Throughout this document, values are a machine-learned model's estimates of what the named functional would produce, not calculations or measurements. Some random noise has been added.

Next is one Bi atom in place of a host Ge atom at the plane of contact between Y2Au (relaxed from COD 2018284) and Ge(001) (remark: an idealized interface), where ML-predicted r2SCAN puts the interface segregation energy (referenced to the dopant inside the semiconductor, negative if the best interface site attracts it) at -1.4 eV.
The table lists the ML-predicted r2SCAN dopant segregation energy for the B_i defect at the interface of TiAl2 on Si(110) (remark: an idealized interface) as -3.64 eV.
Modelling an interface between Zn and Si(001) containing the B interstitial (remark: an idealized interface) with ML-predicted r2SCAN, one finds that the interface segregation energy (referenced to the dopant inside the semiconductor, negative if the best interface site attracts it) is -2.7 eV.
For substitutional Be at the interface that Ge(001) forms with amorphous La0.6Al0.4O1.5 (remark: an idealized interface; a learned potential made the glass), the segregation energy (best interface site versus semiconductor bulk, negative values favour pile-up) expected from ML-predicted r2SCAN is -1.48 eV.
Evaluating the segregation energy for interstitial N sitting between the W film and the SiGe(110) surface (remark: an idealized interface) with ML-predicted r2SCAN gives about -1.6 eV.
For the Hf2Cu (relaxed from COD 1524980)/Si(001) heterointerface hosting Be occupying one Si site (remark: an idealized interface), the segregation energy per dopant atom at the ML-predicted r2SCAN level of theory is about -2.12 eV.
ML-predicted r2SCAN puts the segregation energy (negative when the best interface site is more stable than a site inside the semiconductor) for Ge at a site normally held by Si in the interfacial region of Pb (fcc)/Si(001) (remark: an idealized interface) at -0.05 eV.
